- OVInGa (F-43m): ML-r2SCAN plasmonic quality factor −ε_1/ε_2 at 633 nm 0.08
- La3NiGe4 (Pmmn): ML-r2SCAN plasmonic quality factor −ε_1/ε_2 at 633 nm 0.00
- HgSb2N2 (P4/mbm): ML-r2SCAN+rVV10 plasmonic quality factor −ε_1/ε_2 at 633 nm 0.06
- ZrPtAl (P-62c): ML-r2SCAN plasmonic quality factor −ε_1/ε_2 at 633 nm 0.00
- CaMgSc6 (Immm): ML-r2SCAN plasmonic quality factor −ε_1/ε_2 at 633 nm 0.33
- Nb6NiRu (Pm-3): ML-r2SCAN plasmonic quality factor −ε_1/ε_2 at 633 nm 0.25
- Au6InGa (P4/mmm): ML-r2SCAN plasmonic quality factor −ε_1/ε_2 at 633 nm 1.24
- TaMo2GaB4 (Pban): ML-r2SCAN plasmonic quality factor −ε_1/ε_2 at 633 nm 0.01
- Y16Cr3BO8 (Cmcm): ML-r2SCAN+rVV10 plasmonic quality factor −ε_1/ε_2 at 633 nm 0.05
- V3Mo2Co (P4/mmm): ML-r2SCAN plasmonic quality factor −ε_1/ε_2 at 633 nm 0.12
- SrPdGa6 (P4/mmm): ML-r2SCAN plasmonic quality factor −ε_1/ε_2 at 633 nm 0.18
- Ca2Pd6P (R-3m): ML-r2SCAN plasmonic quality factor −ε_1/ε_2 at 633 nm 0.06
- ordered Ta0.5Nb0.5W3 (P4/mmm): ML-r2SCAN plasmonic quality factor −ε_1/ε_2 at 633 nm 0.13
- LaMg2Ag4Sn (Cmc21): ML-r2SCAN plasmonic quality factor −ε_1/ε_2 at 633 nm 0.33
- Li4Sc8Se2S7 (Fddd): ML-r2SCAN plasmonic quality factor −ε_1/ε_2 at 633 nm 0.85
- CaMgIn4Zn2 (R-3m): ML-r2SCAN plasmonic quality factor −ε_1/ε_2 at 633 nm 1.01
- CaCr6Ni6B6 (Cmmm): ML-r2SCAN plasmonic quality factor −ε_1/ε_2 at 633 nm 0.04
- CaRhZnGa (P4/mmm): ML-r2SCAN plasmonic quality factor −ε_1/ε_2 at 633 nm 0.33
- La2VSi4Ir2Au (Pm): ML-r2SCAN plasmonic quality factor −ε_1/ε_2 at 633 nm 0.01
- La4Mg10Al5Zn2Ni3 (P3m1): ML-r2SCAN plasmonic quality factor −ε_1/ε_2 at 633 nm 0.28
- BePd5Ga (P4/mmm): ML-r2SCAN plasmonic quality factor −ε_1/ε_2 at 633 nm 0.16
- Ba4Ca4Ge4Pt7Au (P-4m2): ML-r2SCAN plasmonic quality factor −ε_1/ε_2 at 633 nm 0.16
- La2RhMn4 (P-4m2): ML-r2SCAN+rVV10 plasmonic quality factor −ε_1/ε_2 at 633 nm 0.12
- ErZr3SiIr2Ru (R-3m): ML-r2SCAN plasmonic quality factor −ε_1/ε_2 at 633 nm 0.02